Surrogate-model predictions

| formula | theory | remark | W_sep [J m-2] |
|---|---|---|---|
| P6/mmm MgB2(10-11) on Cmcm V2B3(010) | estimated r2SCAN+rVV10 | - | 4.15 |
| Cmmm Nb5B6(010) on Fm-3m NiSi2(110) | estimated r2SCAN+rVV10 | - | 3.98 |
| Pm-3m TbHg(110) on P6/mmm ZrB2(11-20) | estimated r2SCAN+rVV10 | - | 3.21 |
| IrSi(010) covered by monoclinic MoTe2(001) | estimated r2SCAN+rVV10 | - | 1.29 |
| PdGa(100) covered by NbGa3(101) | estimated r2SCAN+rVV10 | - | 2.64 |
| Pnma Fe3C(110) on P4/mmm MnPt(101) | estimated r2SCAN+rVV10 | - | 3.58 |
| LaP(100) covered by MgAu(110) | estimated r2SCAN+rVV10 | this method failed a lab check: work of separation | 1.15 |
| SnO2(100) covered by MgAg(110) | estimated r2SCAN+rVV10 | this method failed a lab check: work of separation | 2.22 |
| tetragonal YSi2(001) covered by Ru(0001) | estimated r2SCAN+rVV10 | - | 4.2 |
| Be(0001)/cubic perovskite-type SrMoO3(110) stack | estimated r2SCAN+rVV10 | this method has passed no lab check, and failed one on pairs that react | 2.15 |
| Cr3Si(100) covered by Ni(100) | estimated r2SCAN+rVV10 | - | 4.76 |
| ThTe(111) covered by Cu3Au(110) | estimated r2SCAN+rVV10 | - | 3.1 |
| ZrGe(110) covered by Pm(0001) | estimated r2SCAN+rVV10 | - | 2.42 |
| HfIr3(100) covered by Cu6Sn5(100) | estimated r2SCAN+rVV10 | - | 3.83 |
| P6/mmm TaB2(10-12) on Fm-3m PbTe(110) | estimated r2SCAN+rVV10 | this method failed a lab check: work of separation | 1.69 |
| LaSe(100) covered by TbHg(100) | estimated r2SCAN+rVV10 | - | 1.33 |